Crystal; Method; Remark; n-type Schottky barrier [eV]
Pd3B on Ga2AsP(110); ML-r2SCAN with HSE06 band edges; this method failed a lab check; 1.1
IrSi on N-terminated diamond(110); ML-r2SCAN with HSE06 band edges; this method failed a lab check; 2.5
VNi2Ga on InGaP2(001); ML-r2SCAN with HSE06 band edges; this method failed a lab check; 0.7
CuAl on β-Ga2O3(-201); ML-r2SCAN with HSE06 band edges; this method failed a lab check; -0.3
YAu on a 6H-SiC(0001) substrate; ML-r2SCAN with HSE06 band edges; this method failed a lab check; 1.2
NbGe₂ on an AlAs(110) substrate; ML-r2SCAN with HSE06 band edges; this method failed a lab check; 0.9
RhIn on c-BN(001); ML-r2SCAN with HSE06 band edges; this method failed a lab check; 3.5
Re₂P on a ZnO(000-1) substrate; ML-r2SCAN with HSE06 band edges; this method failed a lab check; 0.3
RhBi₂ on an AlN(10-10) substrate; ML-r2SCAN with HSE06 band edges; this method failed a lab check; 3.0
CuS on a β-Ga₂O₃(100) substrate; ML-r2SCAN with HSE06 band edges; this method failed a lab check; 1.1
NiSi₂ on an AlGaSb₂(110) substrate; ML-r2SCAN with HSE06 band edges; this method failed a lab check; 0.4
RhPb on a Ge(100) substrate; ML-r2SCAN with HSE06 band edges; this method failed a lab check; 0.6